Surrogate-model predictions for real and hypothetical materials (not calculations).

[ML-r2SCAN] ZnRh5Fe2(041) slab (space group Pbam, no. 55): work function = 4.9 eV
[ML-r²SCAN+rVV10] Al2SeS (2L) (remark: this method failed a lab check): work of separation = 0.23 J/m²
[ML-PBEsol+U] WLa3O7 (space group P21/m, no. 11): static permittivity = 32
[ML-r2SCAN] WTa4Sb3As (space group Cm, no. 8): bulk modulus = 133 GPa
[ML-HSE06] Sc2C3N6(11-2) slab (space group C2/m, no. 12), from the bulk band edges: ionization energy = 6.6 eV
[ML-r²SCAN with HSE06 band edges] ScCu2Ga contact to Si(111), with segregated Ca (remark: this method failed a lab check): electron barrier = 0.3 eV
[ML-HSE06] GeS2 (space group I-42d), (110) surface, from the bulk band edges: ionization energy = 7.1 eV
[ML-r²SCAN+rVV10] Y(10-10)/monolayer BiOCl junction: unrelaxed work of separation = 5.3 J/m²
[ML-r2SCAN] Ag6Cr2BrClO8(010) slab (space group Amm2, no. 38): surface energy = 0.3 J/m2
[ML-r2SCAN] Sc2Te4O11 (space group C2/c, no. 15): hole mass = 2.4 m_e
[ML-r2SCAN] RuHf–a-ZrO2 interface (remark: a learned potential made the glass; this method failed a lab check): effective work function = 3.8 eV
[ML-r²SCAN+rVV10] monolayer arsenene on Pb(100): unrelaxed work of separation = 0.4 J/m²
[ML-r2SCAN] Al5Ga6Mg (space group C2/m, no. 12): predicted band gap = 0.0 eV
[ML-r²SCAN+rVV10 with HSE06 band edges] Pm-3m ScAl3(100) on Pnma Sb2S3(100) (remark: this method failed a lab check): electron barrier = 0.6 eV
[ML-r2SCAN] a-SiBGeON (28.5 at.% Si, 5.8 at.% B, 4.7 at.% Ge, 32.9 at.% O and 28.1 at.% N) (remark: a learned potential made the glass): static dielectric constant = 5.9
[ML-r²SCAN with HSE06 band edges] Fe3Si contact to Cd2SeTe(110) (remark: this method failed a lab check): electron barrier = -0.2 eV